According to an ML model of a dielectric-dependent hybrid with spin–orbit coupling, a BaSnxTi1−xO3 (x = 0.25)/PbSnO3 heterostructure, (001) orientation, at the in-plane lattice constant of BaSn0.25Ti0.75O3 (remark: this method failed a lab check) has a conduction band lineup (PbSnO3 measured from BaSn0.25Ti0.75O3) of 0.2 eV. According to ML-r2SCAN+rVV10, MnTe in P-6m2, hexagonal has a static k value of 18. According to ML-r2SCAN+rVV10 with HSE06 band edges, a carbon atom occupying a selenium lattice site (CSe) in Rb2Se2 in P-62m, hexagonal (remark: further charges may be stable) has a (0/-1) acceptor level above the valence band of 2.0 eV. At the ML-r2SCAN+rVV10 with HSE06 band edges level, a tetragonal Y2BiO2(103) contact to tetragonal ZnF2(101), lattice match 4 (remark: this method failed a lab check) shows a Schottky barrier Φ_n of 0.9 eV. At the ML-r²SCAN level, HfNi6O8 in Fm-3m, cubic shows a lattice contribution to the thermal conductivity at room temperature (directional average, single isotope per element, r2SCAN + BTE) of 9 W m⁻¹ K⁻¹. According to ML-r2SCAN+U, Nb2CaO4(101) surface in I4_1/a, tetragonal has a surface energy σ of 1.4 J/m^2. According to ML-r2SCAN+U, NbTiRhO6 in Pna2_1, orthorhombic has a shear modulus G of 97 GPa. According to ML-r²SCAN, an amorphous SiO2/HfO2 stack with an oxide layer whose cations are 75% beryllium and 25% cerium (remark: a learned potential made the glass; this method failed a lab check; the HfO2 is largely crystalline) has a threshold voltage shift ΔV_th of -0.15 V. According to ML-r²SCAN, ScLa3Se6 in Cmc2_1, orthorhombic has an electronic part of the relative permittivity at the r²SCAN level of 6.4. According to ML-r²SCAN, the crystalline TiAlN2–a-ZrO2 interface, with 4.5 interfacial O atoms per nm² (remark: a learned potential made the glass) has a work of adhesion W_ad for rigid separation of 5.5 J/m^2. At the ML-r2SCAN+rVV10 level, Tl2InAlP4 in I-4 shows a m_e* of 0.09 m_e. At the ML-r2SCAN with hybrid band edges level, an a-Tb2O3/1L MoTe2 stack (remark: a learned potential made the glass; this method failed a lab check; 4f levels left out) shows an electron injection barrier of 2.7 eV.